Within ML-r2SCAN+rVV10, InAlSe2 (C2/m) (T/K = 300) is found to have a phonon frequency below which 50% of the heat is carried of 48.5 1/cm.
Within ML-r²SCAN, Ag2MgSiS4 (Pmn21) (T/K = 300) is found to have a phonon frequency below which 50% of the heat is carried of 27.6 1/cm.
Ba2MgAs2 (Cmc21) (T/K = 300) was studied in ML-r2SCAN+rVV10, where its phonon frequency below which 50% of the heat is carried equals 36.9 1/cm.
RbTlO2 (I-42m) (at 300 K) was studied in ML-r2SCAN+rVV10, where its phonon frequency below which 50% of the heat is carried equals 42.4 1/cm.